Machine-learning estimates, not calculations

Task: estimate the surrogate HSE06 result for a single Na interstitial with a single Se atom replacing O as its nearest neighbour in monoclinic HfO2.
Answer: binding energy with the Fermi level at the conduction band's bottom 0.51 eV

Task: estimate the surrogate HSE06 result for the Si interstitial directly beside substitutional N on the Si site in silicon.
Answer: defect-pair binding energy for N_Si(-1) + Si_i(0) → N_Si–Si_i(-1) 3.81 eV

Task: estimate the estimated HSE06 result for an arsenic atom occupying a gallium site next to arsenic in place of one nitrogen atom in wurtzite GaN.
Answer: binding energy, neutral complex from neutral partners 0.79 eV

Q: What does surrogate HSE06 give for the nearest-neighbour pair of the C_i defect and Ge at a site normally held by Al in α-Al2O3?
A: The association energy for Ge_Al(+1) + C_i(+4) → Ge_Al–C_i(+5) is -2.19 eV.

Task: estimate the estimated HSE06 result for a complex of magnesium replacing a silicon atom and substitutional sodium on the silicon sublattice in α-quartz SiO2.
Answer: Fermi-level-dependent binding energy at the valence band's top 2.6 eV

Task: estimate the estimated HSE06 result for the Cu_i-O_i pair in monoclinic ZrO2 (P21/c).
Answer: complex binding energy, Cu_i(+2) + O_i(0) → Cu_i–O_i(+2) 0.22 eV

Task: estimate the ML-HSE06 result for the nearest-neighbour configuration of the Ba-on-Si substitution and substitutional F on the C site in 4H-SiC.
Answer: binding energy for Ba_Si(-1) + F_C(+1) → Ba_Si–F_C(0) 4.1 eV